ML-r2SCAN predicts that the (2 1 0) face of Pu3Be3GaRh intermetallic [P-43n, no. 218] has an electron work function of 3.14 eV.

ML-HSE06 predicts that P on Si's site in ZnSiAs2 [I-42d] (remark: further charges may be stable) has a (+1/0) level relative to the valence band maximum of 1.32 eV.

ML-r2SCAN predicts that Ba8Yb4UNbRu2O24 [C2/m, no. 12] has a hole effective mass m_h* of 7.4 m_0.

ML-r2SCAN+rVV10 predicts that AgBi3O2F6 [Pm, no. 6] has a formation energy of -2.08 eV atom⁻¹.

ML-r2SCAN+rVV10 with HSE06 band edges gives Fd-3m ZnAl2O4(111) on I41/amd ZrSiO4(100) a ΔE_v (ZnAl2O4 relative to ZrSiO4) of 1.39 eV.

ML-r2SCAN+rVV10 with HSE06 band edges predicts that a Cu2GeS3(010) (Cc)/Si3N4(11-20) (P6_3/m) stack has a ΔE_v (Cu2GeS3 relative to Si3N4) of 1.73 eV.

ML-r2SCAN predicts that ReMnGe4 (rhenium manganese germanide) [Pmmn, no. 59] has a bulk modulus B of 130 GPa.

ML-r2SCAN+rVV10 with HSE06 band edges predicts that the C(001) (diamond type)/Pd(111) interface has an n-SBH of 4.44 eV.